Predictions of a model fitted to DFT for known or invented materials (not first-principles results)

AlGaAs (12.5% Al)/InAlP (50% In) interface grown on Ge(110) / ML-HSE06 + spin-orbit coupling (remark: this method failed a lab check) / CBO (In0.5Al0.5P − Al0.125Ga0.875As) 0.0 eV
orthorhombic ordered Zr0.75Ti0.25F4 (No. 70) / ML-r²SCAN+rVV10 / predicted electronic band gap 4.7 eV
tetragonal NbBe8Sn7As16 (No. 82), As interstitial, defect formation energy minimized over growth conditions / ML-r²SCAN with HSE06 band edges (remark: further charges may be stable) / defect formation energy with EF halfway between the VBM and CBM 2.7 eV
trigonal Y5Zn4Ir3 (No. 150) / ML-r²SCAN / shear modulus μ 30 GPa